Estimates for ideal, clean interfaces

- interface between Al(111) and Mo5Si3(101) (W5Si3 structure): ML-estimated r2SCAN+rVV10 (remark: this method has passed no lab check, and failed one on pairs that react) work of separation 3.3 J/m^2
- LaSb(100)/Ba3In2O6(001) interface: ML-estimated r2SCAN+rVV10 (remark: this method failed a lab check: work of separation) work of separation 0.9 J/m^2
- Ba2Nb5O9(001)/α-W(110) interface: ML-estimated r2SCAN+rVV10 work of separation 2 J/m^2
- Mg(0001) on ZrO2-ended BaZrO3(001) (cubic perovskite structure): ML-estimated r2SCAN+rVV10 (remark: this method failed a lab check: a work of adhesion's change between two substrates) work of separation 0.7 J/m^2
- Al(001) on BaF2(110) (fluorite structure): ML-estimated r2SCAN+rVV10 (remark: this method failed a lab check: a work of adhesion's change between two substrates) work of separation 0.5 J/m^2
- LaPb3(110)/Pd(110) interface: ML-estimated r2SCAN+rVV10 work of separation 3.3 J/m^2
- Ti(0001)/KrF2(101) interface: ML-estimated r2SCAN+rVV10 (remark: this method failed a lab check: work of separation) work of separation 10.2 J/m^2
- interface between Rh(111) and C(110) (diamond structure): ML-estimated r2SCAN+rVV10 (remark: this method failed its lab check) work of separation 5 J/m^2
- V6C5(0001)/PdCoO2(0001) interface: ML-estimated r2SCAN+rVV10 work of separation 5.9 J/m^2
- NdCd(100)/Mg(0001) interface: ML-estimated r2SCAN+rVV10 work of separation 1.5 J/m^2
- interface between Cr(110) and ZnAl2O4(001) (spinel structure): ML-estimated r2SCAN+rVV10 (remark: this method failed a lab check: a work of adhesion's change between two substrates) work of separation 1.6 J/m^2
- NbRh3(110)/WC(11-20) interface: ML-estimated r2SCAN+rVV10 work of separation 4.9 J/m^2